Neural-network predictions for real and hypothetical materials (not first-principles results):

[ML-r2SCAN+rVV10] amorphous Bi13As7Se80 (remark: a learned potential made the glass): tensile modulus = 15.0 GPa
[ML-r2SCAN+rVV10] amorphous P91Sb9 oxide (remark: a learned potential made the glass): tensile modulus = 55 GPa
[ML-r2SCAN+rVV10] amorphous 71PbO–21.3Y2O3–7.7Ta2O5 (mol%) (remark: a learned potential made the glass): tensile modulus = 48.5 GPa
[ML-r2SCAN+rVV10] amorphous Si0.35Al0.33Sr0.32O1.178N0.224 (remark: a learned potential made the glass): tensile modulus = 87 GPa
[ML-r2SCAN+rVV10] amorphous 88.7B2O3–11.3HfO2 (mol%) (remark: a learned potential made the glass): tensile modulus = 37.1 GPa
[ML-r2SCAN+rVV10] amorphous 53.2ZrO2–31.2SiO2–15.6Al2O3 (mol%) (remark: a learned potential made the glass): tensile modulus = 114 GPa
[ML-r2SCAN+rVV10] amorphous 64.6SiO2–22.2Al2O3–4.4P2O5–8.9MgO (mol%) (remark: a learned potential made the glass): tensile modulus = 81 GPa
[ML-r2SCAN+rVV10] amorphous Sn13Ge10Te77 (remark: a learned potential made the glass): tensile modulus = 21.9 GPa